Crystal  Symmetry  Functional  Predicted E<sub>gap</sub> [eV]
Ba<sub>8</sub>La<sub>2</sub>Ti<sub>6</sub>H<sub>6</sub>PtO<sub>13</sub>  P3m1, No. 156  ML-r²SCAN  0.00